{"compound": "bilayer lanthanum nickelate-2222", "space_group": "Cmcm", "method": "ML-r2SCAN+U", "product of resistivity and electron mean free path along the most favourable axis [×10⁻¹⁶ Ω m²]": 44.0}
{"compound": "FrH5Li4", "space_group": "C2/m", "method": "ML-r2SCAN+rVV10 shifted to the HSE06 gap", "optical anisotropy Δn (589 nm)": 0.032}
{"compound": "VW8In", "space_group": "R3m", "method": "ML-r2SCAN", "spectral width of the indefinite-permittivity range [eV]": 0.000}
{"compound": "Cd4Se5Zn", "space_group": "R3m", "system": "Te incorporated on the Se sublattice", "method": "ML-r2SCAN with HSE06 band edges", "remark": "further charges may be stable", "charge-state transition level (0/−) under the CBM [eV]": 0.01}
{"compound": "BaCa2Ge3O9 (010)", "space_group": "P-1", "method": "ML-r2SCAN", "energy of occupied surface states above the valence band maximum [eV]": 0.470}
{"compound": "FeO6Sc3 (110)", "space_group": "Ia-3", "system": "from the bulk band edges", "method": "ML-HSE06", "E_vac − E_CBM [eV]": 2.48}
{"compound": "ClGaH6KN", "space_group": "C2/c", "method": "ML-r2SCAN with spin–orbit coupling", "spin-splitting coefficient αCB [eV Å]": 0.0000}
{"compound": "Ac2HgO4", "space_group": "C2/m", "method": "ML-r2SCAN", "energy of the next conduction band above the lowest one [eV]": 1.59}